Calculated results with some random noise added

Compound	Space group	Case	Method	Remark	Result
GaN	-	aluminum–manganese defect pair (Al_Ga–Mn_Ga)	approximate HSE	-	association energy (E_F = E_v + E_g/2, positive = bound) -0.04 eV
alpha-quartz GeO2	P3121	F on O's site next to a vacancy of O	approximate HSE	-	transition level (+1/-1) above E_v 3.84 eV
β-Ga2O3	#12	tin–oxygen defect pair (Sn_Ga–O_i)	approximate HSE	-	association energy (neutral defects, positive = bound) 1.31 eV
monoclinic HfO2	P21/c	La on Hf's site next to Sn on Hf's site	approximate HSE	the host may rearrange around La_Hf(+2)	association energy (La_Hf⁺² + Sn_Hf⁰ → (La_Hf–Sn_Hf)⁺², positive = bound) 0.48 eV
monoclinic ZrO2	P21/c	Ga on Zr's site next to Si on Zr's site	approximate HSE	some electrons of Ga_Zr–Si_Zr(-3) may be the host's own; the host may rearrange around Ga_Zr–Si_Zr(-3)	transition level (-1/-3) above E_v 4.73 eV
α-Al2O3	-	carbon–carbon defect pair (C_Al–C_Al)	approximate HSE	-	triple donor level (+3/+2) below E_c 7.7 eV
monoclinic ZnGaInO4	#10	vacancy–hydrogen defect pair (V_In–H_i), atomically ordered alloy	approximate HSE	the host may rearrange around v_In–H_i(+1); the host may rearrange around v_In(0)	association energy (V_In⁰ + H_i⁺¹ → (V_In–H_i)⁺¹, positive = bound) 1.3 eV